Machine-learning estimates for real and hypothetical materials (not first-principles results).

With ML-r2SCAN+rVV10 with HSE06 band edges, we obtain for orthorhombic Gd3NbO7(100) deposited on cubic SiC2N4(110), coincidence cell 2 (remark: 4f levels left out) a valence offset (film less substrate) of 0.01 eV.
With ML-HSE06 + SOC, we obtain for the AlP/AlGaAs (Al content 12.5%) heterojunction on a (001) GaAs substrate (remark: this method failed a lab check) an electron barrier from the first layer into the second of 0.42 eV.
With ML-r2SCAN, we obtain for the AlN(0001)/BaSi interface an interface energy of 1.73 J/m².
With ML-r2SCAN with HSE06 band edges, we obtain for Zr on the Lu site in Lu2Ti2O7 (lutetium titanium oxide) (#12) (remark: further charges may be stable) a transition level above valence band (+1/0) of 4.44 eV.
With ML-r2SCAN, we obtain for a dilute Mn solute in Au (Fm-3m) a heat of solution from its element of -0.88 eV.
With ML-r2SCAN, we obtain for ordered Mg3Al1.5In14.5Rh (#108) a plasma frequency of 3.94 eV.
Calculations on RbK6Mo3O13 (rubidium potassium molybdenum oxide) (#2) with ML-r2SCAN+U yield a bulk modulus of 25.7 GPa.
Calculations on SrCoAsI (P4/nmm) with ML-r2SCAN yield a shear modulus of 20.8 GPa.
Calculations on F on O's site in La5O2NS4 (C2/m) (in the growth that favours it most) with ML-r2SCAN with HSE06 band edges (remark: further charges may be stable) yield a formation energy with Fermi level in mid gap of -0.80 eV.
With ML-r2SCAN+rVV10 with HSE06 band edges, we obtain for tetragonal LaOCl(001) deposited on rhombohedral RbLaO2(10-14) a valence offset (film less substrate) of -3.13 eV.
With ML-r2SCAN+rVV10, we obtain for Na2MgSnTe4 (sodium magnesium tin telluride) (#121) a predicted band gap of 0.92 eV.
With ML-r2SCAN, we obtain for Eu9Y6In9CoPt3 (P1) a predicted band gap of 0.00 eV.
With ML-r2SCAN+rVV10, we obtain for Ba2AuS (Cmcm) a bulk modulus of 38.4 GPa.
With ML-r2SCAN+rVV10, we obtain for fcc Pd(111) grown on cubic InP(110) (remark: this method failed a lab check) a work of separation of 2.75 J/m².
Calculations on the (110) surface of Ti9ZnSn4O6 (titanium zinc tin oxide) (#215) with ML-r2SCAN yield a work function of 3.77 eV.
Calculations on the rutile-structured TiO2(101)/CoAl(110) interface with ML-r2SCAN+rVV10 (remark: this method failed a lab check) yield a work of separation of 1.59 J/m².
With ML-r2SCAN+rVV10, we obtain for amorphous Ti50Sc50 oxide (remark: a learned potential made the glass) a formation energy of -3.56 eV/atom.
Calculations on the (021) surface of Ba2LaGaO5 (barium lanthanum gallium oxide) (#14) with ML-r2SCAN yield an ionization energy of 4.22 eV.
With ML-r2SCAN, we obtain for the Ti-Sn compound Ti2Sn (#62) a plasma frequency of 1.53 eV.
With ML-r2SCAN, we obtain for Y11Ir5O28 (yttrium iridium oxide) (#1) a formation energy of -2.75 eV per atom.
With ML-r2SCAN, we obtain for the a-SiO2/crystalline Ti3TaN4 interface (remark: a learned potential made the glass; this method failed a lab check) an effective work function of 3.48 eV.
With ML-r2SCAN+rVV10 with HSE06 band edges, we obtain for R-3m CaCN2(11-20) on P63/mmc CaIn2P2(10-12), fit 2 a valence offset (film less substrate) of -2.59 eV.
Calculations on Sc4Ge5Si2 (#10) with ML-r2SCAN yield a formation energy of -0.59 eV per atom.
Calculations on WKO3F (#150) with ML-r2SCAN yield a mean lattice thermal conductivity with one isotope of each element at 300 K by the Boltzmann equation in r2SCAN of 1.13 W/(m K).